Surrogate-model predictions

zinc-blende AlAs, interstitial B atom with charge +3 / ML-HSE06 / migration barrier: 0.77 eV
BeO [P63mc], As migration by the interstitial mechanism, wurtzite, charge -1 / estimated HSE06 / migration barrier: 1.32 eV
litharge-type SnO, interstitial W atoms in the +2 charge state / ML-predicted r2SCAN / migration enthalpy: 1.26 eV
garnet Y3Al5O12, interstitially diffusing Ru [+2] / ML-estimated HSE06 / activation energy for migration: 1.47 eV
Al2O3, Ru atom at an interstitial site [+2], θ-phase / ML-r2SCAN / hopping barrier for long-range diffusion: 1.24 eV
SiC [P63mc], Ni atom at an interstitial site in charge state +2, 4H / ML-estimated r2SCAN / migration barrier: 2.26 eV
zinc-blende GaP, La(Ga) diffusing via V(Ga) in the -3 charge state / ML-estimated HSE06 / migration enthalpy: 2.54 eV
ZrO2 [P21/c], Ca_Zr bound to a nearest-neighbour Zr vacancy, q = -6, monoclinic / ML-r2SCAN / migration barrier: 2.51 eV
NiSi, F(i), orthorhombic / ML-r2SCAN / hopping barrier for long-range diffusion: 0.56 eV
hexagonal La2O3, interstitial Pd atoms, q = +2 / estimated r2SCAN / kinetic barrier to long-range diffusion: 1.56 eV
rhombohedral LaAlO3, +1 state of the interstitial W atom / ML-predicted r2SCAN / migration energy: 1.69 eV
rutile SnO2, interstitial Ge atom carrying total charge +4 / ML-estimated r2SCAN / migration enthalpy: 0.52 eV
Ta [Im-3m], magnesium hopping via vacancies, bcc, on Ta's site, paired with a vacancy of Ta / ML-predicted r2SCAN / hopping barrier for long-range diffusion: 0.78 eV
Si [Fd-3m], Mn_Si bound to a nearest-neighbour Si vacancy in the -1 charge state, diamond-cubic / surrogate r2SCAN / migration barrier: 1.49 eV
HfSiO4, interstitial Mn atom, q = +2, zircon-type / ML-predicted r2SCAN / migration barrier: 0.34 eV
ZrSiO4 [I41/amd], migration of interstitial Pd, zircon-type, charge 0 / ML-predicted HSE06 / long-range migration barrier: 0.09 eV
bixbyite Y2O3, diffusing Hf interstitials carrying total charge +2 / ML-predicted HSE06 / migration energy: 2.16 eV
β-Si3N4, interstitial Sn carrying total charge +4 / ML-r2SCAN / migration barrier: 0.45 eV
YOF [R-3m], As migration by the interstitial mechanism, rhombohedral, charge +3 / ML-estimated r2SCAN / hopping barrier for long-range diffusion: 1.89 eV
MgO [Fm-3m], interstitial N diffusion, rock-salt, charge +3 / surrogate HSE06 / migration barrier: 1.37 eV
zinc-blende ZnS, interstitially diffusing Co, q = +1 / estimated r2SCAN / rate-limiting migration barrier: 0.63 eV
Ag, Cr_Ag + V_Ag complex, fcc / ML-estimated r2SCAN / kinetic barrier to long-range diffusion: 0.7 eV
Rh [Fm-3m], Cr_Rh-V_Rh pair, fcc / ML-predicted r2SCAN / rate-limiting migration barrier: 1.68 eV
orthorhombic Si2N2O, Cl_N with a neighbouring V_N carrying total charge +3 / surrogate HSE06 / migration barrier: 4.69 eV